Rough figures, taken from calculations and perturbed at random

With approximate HSE06, we obtain for the Sr_Hf-F_i pair in m-HfO2 (remark: Sr_Hf–F_i(0) can rearrange into a lower defect; the host may rearrange around Sr_Hf–F_i(0); Sr_Hf–F_i can rearrange into a lower defect; the host may rearrange around Sr_Hf(0); the host may rearrange around F_i(0); F_i can rearrange into a lower defect) a binding energy (positive if they attract) (Sr_Hf(0) + F_i(0) → Sr_Hf–F_i(0)) of 1.74 eV.
With approximate HSE06, we obtain for the F_C-P_Si pair in 4H-SiC a binding energy evaluated at the valence band's top of -1.46 eV.
Calculations on Se in place of one Si atom beside N in place of one Si atom in Si-I with approximate HSE06 yield a binding energy evaluated at mid-gap of 2.65 eV.